Predictions of a model fitted to DFT for materials that may not exist (not first-principles results).

[ML-HSE06 with spin–orbit coupling] Al0.75Ga0.25N/ZnO on GaN(0001) (remark: this method failed a lab check): hole barrier from Al0.75Ga0.25N into ZnO = -0.5 eV
[ML-HSE06 with spin–orbit coupling] GaP/ZnSe0.875Te0.125 interface, pseudomorphic on GaAs(001) (remark: this method failed a lab check): hole barrier from GaP into ZnSe0.875Te0.125 = 0.3 eV
[ML-HSE06 with spin–orbit coupling] InAs0.0625P0.9375/In0.0625Al0.375Ga0.5625As interface, pseudomorphic on InP(001) (remark: this method failed a lab check): hole barrier from InAs0.0625P0.9375 into In0.0625Al0.375Ga0.5625As = -0.4 eV
[ML-HSE06 with spin–orbit coupling] In0.6875Ga0.3125As0.375P0.625/In0.1875Al0.8125As0.9375Sb0.0625 interface, pseudomorphic on InP(001) (remark: this method failed a lab check): hole barrier from In0.6875Ga0.3125As0.375P0.625 into In0.1875Al0.8125As0.9375Sb0.0625 = 0.0 eV
[ML-HSE06 with spin–orbit coupling] Cd0.75Mg0.25S0.3125Se0.625Te0.0625/In0.0625Al0.9375Sb interface, pseudomorphic on InAs(001) (remark: this method failed a lab check): hole barrier from Cd0.75Mg0.25S0.3125Se0.625Te0.0625 into In0.0625Al0.9375Sb = -1.4 eV
[ML-HSE06 with spin–orbit coupling] GaAs/In0.0625Ga0.9375As interface, pseudomorphic on In0.375Al0.625As(001) (remark: this method failed a lab check): hole barrier from GaAs into In0.0625Ga0.9375As = 0.0 eV
[ML-HSE06 with spin–orbit coupling] Cd0.125Mg0.875S0.5Se0.5/Zn0.1875Mg0.8125S0.5625Se0.4375 on Zn0.3125Mg0.6875Se(001) (remark: this method failed a lab check): hole barrier from Cd0.125Mg0.875S0.5Se0.5 into Zn0.1875Mg0.8125S0.5625Se0.4375 = -0.1 eV
[ML-HSE06 with spin–orbit coupling] GaSb/Al0.6875Ga0.3125As0.4375Sb0.5625 interface, pseudomorphic on InP(001) (remark: this method failed a lab check): hole barrier from GaSb into Al0.6875Ga0.3125As0.4375Sb0.5625 = 0.7 eV
[ML-HSE06 with spin–orbit coupling] Si0.6875Ge0.3125/Si0.65625Ge0.34375 interface, pseudomorphic on Si0.65625Ge0.34375(001) (remark: this method failed a lab check): hole barrier from Si0.6875Ge0.3125 into Si0.65625Ge0.34375 = 0.0 eV
[ML-HSE06 with spin–orbit coupling] Si0.03125Ge0.96875/In0.3125Al0.6875P interface, pseudomorphic on GaAs(001) (remark: this method failed a lab check): hole barrier from Si0.03125Ge0.96875 into In0.3125Al0.6875P = 1.4 eV
[ML-HSE06 with spin–orbit coupling] Hg0.125Mg0.875S/In0.625Ga0.375As0.75Sb0.25 interface, pseudomorphic on In0.25Ga0.75P(001) (remark: this method failed a lab check): hole barrier from Hg0.125Mg0.875S into In0.625Ga0.375As0.75Sb0.25 = -2.5 eV
[ML-HSE06 with spin–orbit coupling] AlAs0.4375Sb0.5625/In0.25Al0.75As on InAs(001) (remark: this method failed a lab check): hole barrier from AlAs0.4375Sb0.5625 into In0.25Al0.75As = 0.2 eV